Approximate values from a learned model for materials that may not exist (not calculations):

Zr<sub>3</sub>Ta<sub>4</sub>NbCu<sub>4</sub>Si (space group P-3m1) was studied in ML-DFT-r2SCAN, where its mean sound speed equals 2.72 km/s.
Within ML-r²SCAN+U, Sr<sub>3</sub>Pr<sub>2</sub>O<sub>6</sub> (space group I4/mmm) is found to have a Debye temperature of the mean phonon frequency of 452 K.
Within ML-DFT-r2SCAN, NaGaSiO<sub>4</sub> (space group Pna2<sub>1</sub>) is found to have an ionic permittivity of 3.06.
Within ML-DFT-r2SCAN, Zr<sub>2</sub>Al<sub>2</sub>BiSb<sub>2</sub> (space group I4/mmm) is found to have a reflectance (633 nm) of 52.9 %.
Within ML-DFT-r2SCAN, Mg<sub>6</sub>Cd<sub>2</sub>SeS<sub>7</sub> (space group I4/mmm) is found to have an electron mass (in the ab plane) of 0.260 m_e.
hexagonal YSi<sub>2</sub> was studied in ML-DFT-r2SCAN, where its interband ε2 (2 eV) equals 20.2.
Ir2Au2Mg3 (space group C2/m) was studied in ML-DFT-r2SCAN, where its formation energy with spin-orbit coupling equals -0.39 eV/atom.
Within ML-DFT-r2SCAN, MgFe<sub>2</sub>Al<sub>5</sub> (space group Immm) is found to have a bulk over shear modulus of 1.96.
Within ML-DFT-r2SCAN, Sn<sub>2</sub>Mn<sub>2</sub>Se<sub>5</sub> (space group P4/mmm) is found to have a states at the Fermi level of 0.318 per eV per atom.
BaRu<sub>2</sub>O<sub>6</sub> (space group Pbam) (T = 300 K) was studied in ML-DFT-r2SCAN, where its tunnelling percent of conductivity equals 5.7.
NiRhIrPt (space group Pmmm) was studied in ML-DFT-r2SCAN, where its interband ε2 (1.25 eV) equals 65.
Rb<sub>3</sub>AcSb<sub>2</sub>O<sub>6</sub> (space group P-3m1) was studied in ML-DFT-r2SCAN, where its hole mass (in the ab plane) equals 1.92 m_e.
Within ML-DFT-r2SCAN, CrTiN2 (space group Pnna) is found to have a Debye temperature of 896 K.
Within ML-DFT-r2SCAN, Pd<sub>9</sub>GaBi<sub>2</sub> (space group P4/mmm) is found to have an interband ε2 (0.5 eV) of 32.3.
Pr<sub>2</sub>Fe<sub>3</sub>Ga<sub>5</sub> (space group Ibam) was studied in ML-DFT-r2SCAN, where its reflectance (dip in reflectance) equals 46.0 %.
Within ML-DFT-r2SCAN, Ca<sub>5</sub>Rh<sub>2</sub>Si (space group I4/mcm) is found to have a bulk over shear modulus of 2.10.
Fr<sub>2</sub>SnI<sub>2</sub>Cl<sub>2</sub> (space group Cc) was studied in ML-r²SCAN+rVV10 shifted to the HSE06 gap, where its birefringence at long wavelengths equals 0.199.
Sr2LaWO6 (space group Fmmm) was studied in ML-r²SCAN+U, where its estimated gap slope with log volume equals 1.42 eV.
Within ML-DFT-r2SCAN, FeIr<sub>3</sub> (space group Pm-3m) is found to have a vibrational free energy (1000 K) of -420 meV/atom.
NaMgF3 (space group Cmcm) was studied in ML-DFT-r2SCAN, where its electron density of states mass equals 0.56 m_e.
a-ITZO (Zn:Sn:In = 60:29:11) was studied in ML-r²SCAN with HSE06's shift (remark: a learned potential made the glass; this method failed a lab check), where its refractive index at 633 nm equals 2.089.
MgZrAu (space group Amm2) was studied in ML-DFT-r2SCAN, where its hydrostatic bulk modulus equals 101 GPa.
amorphous Sn47Sb34Ga19 oxide was studied in ML-r²SCAN+rVV10 (remark: a learned potential made the glass), where its mean bond length equals 2.018 Å.
Sc<sub>2</sub>GaF<sub>9</sub> (space group P-3m1) was studied in ML-DFT-r2SCAN, where its electron Frohlich coupling equals 11.7.
V<sub>2</sub>AlSiO<sub>6</sub> (space group P1) was studied in ML-r²SCAN+U and HSE06, where its reflectance below the gap equals 0.138.
Ca<sub>2</sub>Mg<sub>2</sub>GaSi<sub>2</sub>BiRh<sub>8</sub> (space group P1) was studied in ML-DFT-r2SCAN, where its colour CIELAB (L*) equals 77.6.
Within ML-DFT-r2SCAN, Sc6TiZn2 (space group P-62m) is found to have a permittivity at 633 nm (ε2) of 14.5.
BaSr<sub>2</sub>As<sub>2</sub> (space group P-3m1) was studied in ML-DFT-r2SCAN, where its density equals 4.19 g/cm³.
Within ML-r²SCAN, against HSE06's band edges, As on Se's site in K2Se (space group Fm-3m) is found to have a defect's deepest level, from the nearer band edge of 1.06 eV.
Na<sub>2</sub>CaThSe<sub>4</sub> (space group P2/m) was studied in ML-DFT-HSE06, where its reflectance below the gap equals 0.146.
Within ML-DFT-r2SCAN, Ge5Mn4Co (space group P4/mmm) is found to have a Poisson ratio of 0.261.
Zr2MnGe2 (space group C2/m) was studied in ML-DFT-r2SCAN, where its elastic constant (C13) equals 57 GPa.